Surrogate-model predictions

cubic GaAs, extra, interstitial Li atom beside Cl at an As site
functional: estimated HSE06
binding energy at E_F = the conduction band's bottom: 0.35 eV

SiC (P63mc), vacancy-mediated Fe diffusion, 4H, on C's site, paired with a vacancy of C, charge -1
functional: surrogate r2SCAN
migration barrier: 3.72 eV

monoclinic HfO2, Sc on Hf's site next to Si on Hf's site
functional: ML-predicted HSE06
binding energy for Sc_Hf(0) + Si_Hf(+1) → Sc_Hf–Si_Hf(+1): 0.48 eV

CuAu-type InGaAs2, Na on Ga's site next to a vacancy of As, an ordered alloy
functional: surrogate HSE06
fixed-charge binding energy (q = -1): 1.34 eV